Provenance: each value below was estimated by a machine-learned model emulating the named method, and none was calculated or measured. Some random noise has been added.

Result for Ag (111) deposited over H at a dose of 9.8e14 cm^-2 on SiO2 (101) (α-cristobalite structure) (remark: this method failed a lab check: a work of adhesion's change between two substrates), ML-predicted r2SCAN+rVV10 level, work of separation (relaxed separated slabs minus the joined interface, per unit area, with the impurity on its preferred side): 0.2 J m⁻².
Turning to the complex formed by calcium replacing germanium and beryllium replacing germanium in zinc-blende Si0.5Ge0.5 (an ordered alloy), the ML-predicted HSE06 binding energy (isolated defects minus complex) for neutral pair from neutral constituents amounts to 1.0 eV.
When Ta (110)/MoSi2 (001) (molybdenum disilicide type) with an amount of F equivalent to 1/2 ML between film and substrate (remark: not checked against measurements) is treated with ML-predicted r2SCAN, the relaxed work of adhesion is 0.89 J m⁻².
System: Rh (001) on LaPO4 (010) (monazite type) with 2.3 atoms of Mn per square nanometre trapped beneath the film (remark: not checked against measurements); functional: ML-predicted r2SCAN; relaxed work of separation: 0.7 J m⁻².
As for Nb (110)/MgO (001) (rock salt type) with C at 2/3 monolayer coverage between film and substrate (remark: not checked against measurements), the relaxed work of adhesion with ML-predicted r2SCAN comes out at 0.55 J m⁻².
This section concerns interstitial S paired with interstitial H in cubic BAs, whose binding energy (positive if they attract) (between neutral defects) in ML-predicted HSE06 is 2.5 eV.
